Estimates from a network trained on simulations for possibly hypothetical materials (not first-principles results)

When Sc₂₁.₄Si₁₆.₈O₅₃.₇N₈ glass is calculated with ML-DFT-r2SCAN (remark: a learned potential made the glass), the static dielectric constant is 12.
When amorphous Sn68Te16Ga9Zn7 oxide is calculated with ML-DFT-r2SCAN (remark: a learned potential made the glass), the static dielectric constant is 15.
We ran ML-DFT-r2SCAN on Hf₁₈.₅La₁₀.₂Al₇.₆O₆₃.₇ glass (remark: a learned potential made the glass) and found that its static dielectric constant is 19.
When Ti₁₅.₆Si₁₀.₈Y₈.₃O₆₅.₃ glass is calculated with ML-DFT-r2SCAN (remark: a learned potential made the glass), the static dielectric constant is 15.
We ran ML-DFT-r2SCAN on amorphous Y33Si33Ta22La12 oxide (remark: a learned potential made the glass) and found that its static dielectric constant is 14.
When amorphous As23Ga10Ge4Te63 is calculated with ML-DFT-r2SCAN (remark: a learned potential made the glass), the static dielectric constant is 24.
We ran ML-DFT-r2SCAN on Al₂₄.₃Ti₁₃.₁O₆₂.₆ glass (remark: a learned potential made the glass) and found that its static dielectric constant is 14.
We ran ML-DFT-r2SCAN on La₁₈.₇Hf₉.₆Pb₅.₄Si₄.₆O₆₁.₈ glass (remark: a learned potential made the glass) and found that its static dielectric constant is 21.
When Ta₁₅.₆Lu₁₄.₂Ba₄.₉O₆₅.₃ glass is calculated with ML-DFT-r2SCAN (remark: a learned potential made the glass), the static dielectric constant is 16.
When Sn₁₄.₁Ga₉.₈Si₈.₇Zn₃.₆O₆₃.₈ glass is calculated with ML-DFT-r2SCAN (remark: a learned potential made the glass), the static dielectric constant is 11.
We ran ML-DFT-r2SCAN on SiAsSe glass (atomic ratio Si:As:Se = 29:10:61) (remark: a learned potential made the glass) and found that its static dielectric constant is 6.4.
We ran ML-DFT-r2SCAN on Al₂₁.₆Si₁₇O₅₁.₆N₉.₈ glass (remark: a learned potential made the glass) and found that its static dielectric constant is 7.1.